Machine-learning estimates, not calculations

| Formula | Symmetry | Case | Method | Remark | Result |
|---|---|---|---|---|---|
| diamond (carbon) | - | Ni-Cl pair (Ni_i–Cl_i) | ML-HSE | shallow levels aren't counted | (+2/+1) double donor level above the valence band 0.37 eV |
| beta-silicon nitride | - | K-C pair (K_Si–C_Si) | ML-HSE | shallow levels aren't counted | (−2/−3) triple acceptor level above the valence band 2.91 eV |
| monoclinic ZrO2 | P21/c | C on Zr's site next to W on Zr's site | estimated HSE | shallow levels aren't counted | (+4/+3) transition level above the valence band 0.11 eV |
| α-alumina | - | interstitial vanadium next to substitutional Ta on the Al site | ML-predicted HSE | shallow levels aren't counted | (+4/+3) transition level above the valence band 3.12 eV |